Estimated by a model fitted to DFT

wurtzite GaN (space group P63mc), Li on Ga's site next to Y on Ga's site by estimated HSE (remark: shallow levels aren't counted) → (0/-) level relative to the valence band maximum 0.7 eV
ZrO2 (space group P21/c), Re migration by the interstitial mechanism, monoclinic, charge +2 by estimated r²SCAN → migration barrier 3.1 eV
rutile GeO2 (space group P42/mnm), Be on Ge's site next to N on O's site by ML-estimated HSE (remark: shallow levels aren't counted) → (2-/3-) level relative to the valence band maximum 3.59 eV
2H-WS2, defect pair of a Zr atom occupying a W lattice site and Li in an interstitial position by surrogate HSE → binding energy of the complex (Zr_W²⁻ + Li_i⁺ → (Zr_W-Li_i)⁻, positive means attraction) 1.03 eV